Surrogate-model predictions

compound	symmetry	system	functional	remark	result
wurtzite GaN	No. 186	(O_N + Na_i) complex	estimated DFT-HSE06	shallow levels aren't counted	transition level ε(2+/0) measured from the VBM 3.04 eV
HfZrO4	Pc	Na on Zr's site next to interstitial Fe, an ordered alloy	ML-estimated DFT-HSE06	shallow levels aren't counted	transition level ε(1+/0) measured from the VBM 1.53 eV
wurtzite AlN	P63mc	Na on Al's site next to Sc on Al's site	ML-DFT-HSE06	shallow levels aren't counted	transition level ε(1-/2-) measured from the VBM 1.72 eV
theta-Al2O3	-	(La_Al + V_Al) complex	surrogate DFT-HSE06	shallow levels aren't counted	transition level ε(1-/2-) measured from the VBM 2.28 eV
cubic AlAs	-	(N_As + V_Al) complex	estimated DFT-HSE06	shallow levels aren't counted	transition level ε(0/1-) measured from the VBM 0.46 eV
2H-WS2	-	(C_W + In_W) complex	estimated DFT-HSE06	shallow levels aren't counted	transition level ε(2-/3-) measured from the VBM 1.2 eV
beta-Si3N4	P63/m	C on Si's site next to Zr on Si's site	ML-estimated DFT-HSE06	shallow levels aren't counted	transition level ε(1+/0) measured from the VBM 0.74 eV
bixbyite In2O3	No. 206	(Re_In + Sr_In) complex	surrogate DFT-HSE06	shallow levels aren't counted	transition level ε(3+/2+) measured from the VBM 1.58 eV
4H-SiC	-	(As_Si + Mn_Si) complex	surrogate DFT-HSE06	shallow levels aren't counted	transition level ε(2+/1+) measured from the VBM 0.47 eV
Cu2O	No. 224	(Sb_Cu + H_i) complex	surrogate DFT-HSE06	shallow levels aren't counted	transition level ε(0/1-) measured from the VBM 1.98 eV
C	Fd-3m	Bi on C's site next to interstitial Cu	ML-predicted DFT-HSE06	shallow levels aren't counted	transition level ε(2+/1+) measured from the VBM 1.85 eV
zinc-blende GaAs	F-43m	B on Ga's site next to interstitial C	surrogate DFT-HSE06	shallow levels aren't counted	transition level ε(0/1-) measured from the VBM 1.1 eV
cassiterite (SnO2)	-	(Ga_Sn + Se_O) complex	ML-estimated DFT-HSE06	shallow levels aren't counted	transition level ε(5+/3+) measured from the VBM 0.32 eV
rhombohedral perovskite LaAlO3	-	(Be_Al + S_O) complex	surrogate DFT-HSE06	shallow levels aren't counted	transition level ε(3+/1+) measured from the VBM 1.57 eV
alpha-quartz SiO2	P3221	As on Si's site next to Zn on Si's site	ML-DFT-HSE06	shallow levels aren't counted	transition level ε(1-/3-) measured from the VBM 6.29 eV
wurtzite ZnO	P63mc	Nb on Zn's site next to interstitial Co	ML-estimated DFT-HSE06	shallow levels aren't counted	transition level ε(4+/3+) measured from the VBM 1.07 eV
monoclinic ZrO2	P21/c	P on O's site next to W on Zr's site	estimated DFT-HSE06	shallow levels aren't counted	transition level ε(0/1-) measured from the VBM 3.88 eV
diamond cubic Si	-	(Cl_i + Fe_i) complex	ML-DFT-HSE06	shallow levels aren't counted	transition level ε(1+/0) measured from the VBM 0.98 eV
β-Ga2O3	No. 12	(Fe_Ga + Sr_Ga) complex	surrogate DFT-HSE06	shallow levels aren't counted	transition level ε(0/1-) measured from the VBM 1.33 eV
monoclinic HfO2	-	(Cd_Hf + Cu_i) complex	ML-estimated DFT-HSE06	shallow levels aren't counted	transition level ε(1-/3-) measured from the VBM 5.25 eV
C-type Sc2O3	-	(Al_Sc + Ge_Sc) complex	surrogate DFT-HSE06	shallow levels aren't counted	transition level ε(2+/1+) measured from the VBM 0.39 eV
CaF2	No. 225	(C_Ca + F_i) complex	ML-estimated DFT-HSE06	shallow levels aren't counted	transition level ε(2+/1+) measured from the VBM 1.07 eV
c-BN	-	(Zr_B + V_N) complex	ML-estimated DFT-HSE06	shallow levels aren't counted	transition level ε(1+/0) measured from the VBM 2.96 eV
HfSiO4	I41/amd	C on Si's site next to interstitial Fe	estimated DFT-HSE06	shallow levels aren't counted	transition level ε(3-/4-) measured from the VBM 7.12 eV